Learned estimates of DFT results for materials that may not exist:

Formula; Space group; Functional; Highest thickness coupling coefficient k_t² [%]
In16Te7SeO16; I41md; ML-r2SCAN+rVV10 and r2SCAN; 1.3
MgCdAgBiF8; #36; ML-r2SCAN and HSE06; 1.8
La3AlTe6; #36; ML-r2SCAN+rVV10 and r2SCAN; 0.1
ScGaSiS4; I-4; ML-DFT (r2SCAN); 1.0
CdAlPSe; R3m; ML-DFT (r2SCAN); 0.2
Ti2Fe3As2; #160; ML-DFT (r2SCAN); 0.1
Cr4OF11; #1; ML-r2SCAN+U and HSE06; 0.4
BaMg3O4; Pmn21; ML-r2SCAN and HSE06; 8.2
BiCuZrS3; #19; ML-DFT (r2SCAN); 0.2
FeV(As2O7)2; #220; ML-r2SCAN+U and HSE06; 0.3
Ti3Rh4Sb4; #121; ML-DFT (r2SCAN); 0.9
BaAg2SiS4; #23; ML-r2SCAN+rVV10 and r2SCAN; 0.0